Calculated results with some random noise added

approximate HSE06 predicts that substitutional F on the O sublattice beside a F atom occupying an O site in monoclinic ZrO2 has a binding energy of the pair in charge state +1 of 0.35 eV.

approximate HSE06 predicts that C replacing a Si atom next to Hf substituting for Si in β-Si3N4 has a fixed-charge binding energy (q = -1) of 1.69 eV.

approximate HSE06 predicts that a nearest-neighbor pair of Sn at a Si site and substitutional B on the Si sublattice in α-quartz SiO2 (remark: the host may rearrange around B_Si–Sn_Si(-3); B_Si–Sn_Si(-3) may not be converged) has a binding energy for B_Si(-1) + Sn_Si(-1) + e⁻ → B_Si–Sn_Si(-3) of 0.59 eV.

approximate HSE06 gives the H interstitial and C at a site normally held by O side by side in Hf0.5Zr0.5O2 in hafnia's polar orthorhombic form, with Hf and Zr in alternate (001) planes a stabilization energy of the pair in C_O(+2) + H_i(+1) → C_O–H_i(+3) of 1.01 eV.

approximate HSE06 predicts that a single F atom replacing O paired with a vacancy on the O sublattice at nearest-neighbour distance in polar orthorhombic HfO2 has a binding energy evaluated at the host's own trapped hole's level of -0.78 eV.

approximate HSE06 gives a complex of a P atom occupying a C site and Ti on the Si site in 4H-SiC an energy released by the reaction P_C(+1) + Ti_Si(-1) → P_C–Ti_Si(0) of 0.96 eV.

approximate HSE06 predicts that Si on Al's site next to a vacancy of O in alpha-Al2O3 (remark: Si_Al–v_O can rearrange into a lower defect) has a binding energy, neutral complex from neutral partners of 1.45 eV.

approximate HSE06 predicts that a nearest-neighbor pair of Bi at a Si site and B substituting for Si in Si-I has a binding energy for E_F pinned at the conduction band's bottom of 0.78 eV.